formula & symmetry & functional & Young's modulus [GPa] \\
\hline
rhombohedral PtLa3Rh8 & R3m, rhombohedral & ML-r²SCAN & 143 \\
orthorhombic MgTiGeO5 & Pnma, orthorhombic & ML-r2SCAN+U & 146 \\
CeCr2Si6 & Immm & ML-r²SCAN & 261 \\
LiHf7CN7 & Fm-3m & ML-r²SCAN & 458 \\
tetragonal MnPtInO6 & P4_2nm, tetragonal & ML-r2SCAN+U & 208 \\
BaMg2Pd2Ga2 & R-3m & ML-r²SCAN & 57 \\
rhombohedral Co3P2Te2 & R3m, rhombohedral & ML-r2SCAN+D4 & 109 \\
monoclinic Zr2NiP & P2_1/m, monoclinic & ML-r²SCAN & 234 \\
Sr2PbZrS5 & Cmc21 & ML-r²SCAN & 63 \\
orthorhombic YPd3Al2 & I222, orthorhombic & ML-r²SCAN & 138 \\
orthorhombic Cd2GeSiN4 & Pmn2_1, orthorhombic & ML-r2SCAN+rVV10 & 198 \\
hexagonal Sr2Fe7In12 & P-6, hexagonal & ML-r²SCAN & 81 \\
rhombohedral Ta3Nb4Co6 & R-3m, rhombohedral & ML-r2SCAN+rVV10 & 254 \\
Ca2Dy3Th2Sc3Te10 & P1 & ML-r2SCAN+rVV10 & 80 \\
triclinic LaZn5As9Se9S11 & P1, triclinic & ML-r²SCAN & 32.0 \\
triclinic Ca3CuGe2S2O14 & P-1, triclinic & ML-r²SCAN & 115 \\